Neural-network predictions (not simulated directly):

According to ML-DFT-r2SCAN, the (103) Pa<sub>2</sub>N<sub>2</sub>Se surface [#139] has a vacuum work function of 2.87 eV.
According to an ML model of a learned potential, amorphous Si55Mg45 oxide has a mass per unit volume of 2.55 g/cm^3.